Predictions of a model fitted to DFT for possibly hypothetical materials

BaZnAs2 (Cmcm) by ML-r2SCAN+rVV10 → longitudinal speed of sound 4.05 km/s
HfMoTc intermetallic (Imma, No. 74) by ML-r2SCAN → longitudinal speed of sound 5.08 km/s
strontium yttrium titanium oxide (Sr₄YTi₃O₁₂) (P6/mmm, No. 191) by ML-r2SCAN → longitudinal speed of sound 7.07 km/s
CaNi4O5 (I-4m2) by ML-r2SCAN → longitudinal speed of sound 6.69 km/s
rhodium iridium silicide (RhIr₃Si₂) (P2₁/m, No. 11) by ML-r2SCAN → longitudinal speed of sound 5.31 km/s
K₂Ru₃ intermetallic (Fmmm, No. 69) by ML-r2SCAN+rVV10 → longitudinal speed of sound 3.32 km/s
CuPd4Ag3 (Pmmm) by ML-r2SCAN → longitudinal speed of sound 4.26 km/s
VMoHf₃ intermetallic (Cmcm, No. 63) by ML-r2SCAN → longitudinal speed of sound 4.23 km/s
Ti₃ReRh₂ intermetallic (P4/mmm, No. 123) by ML-r2SCAN → longitudinal speed of sound 5.57 km/s
ScAgSnPt₆ intermetallic (Cmmm, No. 65) by ML-r2SCAN → longitudinal speed of sound 4.22 km/s
Na2Ti(BO3)2 (P21/m) by ML-r2SCAN → longitudinal speed of sound 6.84 km/s
PdSiS₃ (C2/m, No. 12) by ML-r2SCAN → longitudinal speed of sound 3.61 km/s
Mg3MnS4 (P2/c) by ML-r2SCAN+rVV10 → longitudinal speed of sound 7.13 km/s
LaAgPF (P4/nmm, No. 129) by ML-r2SCAN → longitudinal speed of sound 5.00 km/s
chromium gold oxide (CrAuO₅) (C2/c, No. 15) by ML-r2SCAN+U → longitudinal speed of sound 2.94 km/s
strontium ruthenium antimonide (Sr₃RuSb₃) (P3m1, No. 156) by ML-r2SCAN → longitudinal speed of sound 3.56 km/s
La₆GeAs₂Se₃ (C2/m, No. 12) by ML-r2SCAN+rVV10 → longitudinal speed of sound 4.51 km/s
Ca2W3Se8 (Cm) by ML-r2SCAN+U → longitudinal speed of sound 3.56 km/s
YSc2RuO8 (Cmmm) by ML-r2SCAN → longitudinal speed of sound 7.42 km/s
chromium iron oxide (Cr₉FeO₆) (I4/m, No. 87) by ML-r2SCAN → longitudinal speed of sound 6.23 km/s
Ge2WO7 (P21/c) by ML-r2SCAN+rVV10 → longitudinal speed of sound 4.66 km/s
barium phosphide (Ba₂P₃) (Fmmm, No. 69) by ML-r2SCAN+rVV10 → longitudinal speed of sound 4.18 km/s
modderite (CoAs) by ML-r2SCAN → longitudinal speed of sound 5.78 km/s
zinc indium chromium chloride (ZnInCrCl₆) (C2, No. 5) by ML-r2SCAN+U → longitudinal speed of sound 3.14 km/s